Estimates, from a fitted model

ML-estimated band-gap energy [electronvolts]
Sm$_{2.3}$Nd$_{0.7}$InS$_6$ 1.73
Pr$_2$CuS$_4$ 1.76
Cu2O0.9N0.1 (Pn-3m) 2.29
Hg2Pt3Se5 0.98
Mn$_4$FeSb$_2$S$_{10}$ 1.12
NdB5ReO11 2.59
Sr$_2$MnNiO$_5$ 1.66
Sr$_{0.5}$Ba$_{0.5}$Ag$_2$GeO$_4$ 2.27